Surrogate-model predictions

Calculations on Al on Hf's site next to interstitial N in monoclinic HfO2 (space group P21/c) with estimated hybrid DFT (HSE06) yield a binding energy E_b (energy cost of separating the pair) for Al_Hf^{-} + N_i^{3+} → (Al_Hf-N_i)^{2+} of 2.76 eV.
With estimated hybrid DFT (HSE06), we obtain for interstitial Cl complexed with F replacing C in 4H-silicon carbide (space group P6_3mc) a binding energy E_b (energy cost of separating the pair) for Fermi level in the middle of the gap of 2.21 eV.